| Compound | Space group | System | Functional | Mean lattice thermal conductivity with one isotope of each element at 300 K by the Boltzmann equation in r2SCAN [W/(m K)] |
|---|---|---|---|---|
| Ge3Sb4 | Pnma | temperature: 300 | ML-r2SCAN | 5.2 |